All results below come from a machine-learned surrogate that estimates what the named method would give; none is a calculation or measurement. Some random noise has been added.

Next is Be on Al's site next to interstitial Ag in rhombohedral LaAlO3 (R-3c), where ML-estimated HSE06 puts the binding energy (positive if they attract) (between neutral defects) at about 5.3 eV.
For Ge containing one nickel atom in an interstitial position attached to a vacancy with three B on neighbouring lattice sites, the interstitial binding energy (relative to the existing neutral cluster and a distant neutral interstitial, positive if bound) expected from ML-estimated HSE06 is 2.5 eV.
The ML-estimated r2SCAN functional places the bulk-to-interface segregation energy for chromium at an interstitial site in the interfacial region of La5Si3/Si(001) (remark: an idealized interface) at -1.9 eV.
In the case of RuAl(110) deposited over 13.3 nitrogen atoms per square nanometre on IrO2(110) (remark: this method has passed no lab check, and failed one on pairs that react), the work of adhesion (energy per area to part the interface into relaxed surfaces, leaving the impurity where the energy is lower) from ML-estimated r2SCAN+rVV10 is about 2.37 J/m^2.
Checked the ML-estimated r2SCAN work of adhesion (energy per area to part the interface into relaxed surfaces, leaving the impurity where the energy is lower) for In(101) on VSi-ended V3Si(001) with a sheet density of 9.2e14 fluorine atoms per cm² trapped beneath the film (remark: not checked against measurements) and got about 0.59 J/m^2.
As for a defect pair of interstitial Zn and a Re substitutional on Sr in tetragonal SrTiO<sub>3</sub>, the pairing energy for neutral defects (positive means attraction) with ML-estimated HSE06 comes out at 3.4 eV.
Note that the ML-estimated r2SCAN best-site segregation energy (interface minus semiconductor interior) for a single palladium interstitial at the junction of a-Al2Ti2O7 and Si(001) (remark: an idealized interface; a learned potential made the glass) is 0.0 eV.
ML-estimated r2SCAN | the nickel interstitial located at the Si(001)/NbB boundary (remark: an idealized interface) | segregation energy (final minus initial energy as the dopant leaves the semiconductor interior for the best interface site) | -1.55 eV
If you need the E_bind (neutral pair from neutral constituents, positive = bound) for Cl on Ge's site next to P on Ge's site in diamond-cubic Ge (Fd-3m), ML-estimated HSE06 gives 1.4 eV.
With ML-estimated r2SCAN, the segregation energy per atom (most stable interface position minus a position inside the semiconductor) for the arsenic-on-Si substitution at an interface site in the MoN/Si(110) stack (remark: an idealized interface) is -0.6 eV.
Turning to a complex of a Hf interstitial defect and a H interstitial defect in alpha-aluminum(III) oxide (#167), the ML-estimated HSE06 binding energy (positive if they attract) (between neutral defects) amounts to 3.5 eV.
Entry for a vacancy whose nearest neighbours include one Se and three Sn in diamond cubic silicon: ML-estimated HSE06 total complex binding energy (summed formation energies of the neutral constituents minus that of the neutral cluster) = 5.2 eV.
The short answer is that the ML-estimated HSE06 binding energy (positive if they attract) (between neutral defects) for the As_N–Feᵢ complex in wurtzite gallium(III) nitride (P6₃mc, hexagonal) is 1.1 eV.
Here the relaxed work of separation (impurity left on the energetically preferred surface) for a film of Cr(110) on WB(112) with an amount of boron equivalent to 0.83 ML at the interface (remark: not checked against measurements) is given by ML-estimated r2SCAN as 3.9 J/m^2.
The ML-estimated HSE06 number for the E_bind (neutral pair from neutral constituents, > 0 is attractive) of the carbon–tellurium complex (C(Ga)–Te(Sb)) in zinc blende GaSb (F-43m) is 0.2 eV.
